# Learned estimates of DFT results for possibly hypothetical materials (not calculations)

NaMnOTe [P4/nmm]
functional: ML-r2SCAN
largest sphere-integrated spin magnetic moment: 3.71 μB

BaBe2MnF8 [C2/m]
functional: ML-r2SCAN+U
largest sphere-integrated spin magnetic moment: 4.32 μB